Machine-learning estimates for possibly hypothetical materials (not calculations):

Mn2CoGe (Pmmm), neutral Ge monovacancy, Ge-rich growth conditions | ML-DFT (r2SCAN) | E_f: 1.50 eV
Al7GePd16O48 (R-3m), (01-12) surface | ML-DFT (r2SCAN) | workfunction: 6.81 eV